{"formula": "CaCeGeO5", "sg": "C2/c", "xc": "ML-B3LYP", "low-frequency dielectric constant": 19.3}
{"formula": "Mg2SnGeP4", "sg": "I-4", "xc": "ML-r²SCAN", "low-frequency dielectric constant": 10.7}
{"formula": "cadmium zinc sulfide (Cd2ZnS3)", "sg": "Imm2", "xc": "ML-r2SCAN and r2SCAN+rVV10", "low-frequency dielectric constant": 8.8}
{"formula": "bismuth metaphosphate", "sg": "C222_1", "xc": "ML-r²SCAN", "low-frequency dielectric constant": 12.4}
{"formula": "Rb2RaSi2O6", "sg": "Cmc21", "xc": "ML-r²SCAN", "low-frequency dielectric constant": 8.2}
{"formula": "ordered Mg0.75Zn0.25O", "sg": "Pm-3m", "xc": "ML-r²SCAN", "low-frequency dielectric constant": 12.1}
{"formula": "Li2In6Si3Ag4S18", "sg": "I-4", "xc": "ML-r2SCAN and r2SCAN+rVV10", "low-frequency dielectric constant": 8.8}
{"formula": "tantalum pentachloride", "sg": "C2/c", "xc": "ML-r2SCAN and r2SCAN+rVV10", "low-frequency dielectric constant": 6.00}
{"formula": "Rb6MgGa2I2O6", "sg": "P213", "xc": "ML-r²SCAN", "low-frequency dielectric constant": 7.8}
{"formula": "K2GaBS4", "sg": "I-4", "xc": "ML-r²SCAN", "low-frequency dielectric constant": 8.5}
{"formula": "SrCoOSe", "sg": "P6_3mc", "xc": "ML-r²SCAN", "low-frequency dielectric constant": 9.7}
{"formula": "calcium indium oxide (Ca3In2O6)", "sg": "I4/mmm", "xc": "ML-r²SCAN", "low-frequency dielectric constant": 29.5}